Machine-learning estimates, not calculations

crystal	functional	remark	ideal work of separation (W<sub>sep</sub>) [J/m²]
P63/mmc Ti(0001) on Fm-3m HfO2(111)	ML-estimated r2SCAN+rVV10	this method failed a lab check: work of separation	2.49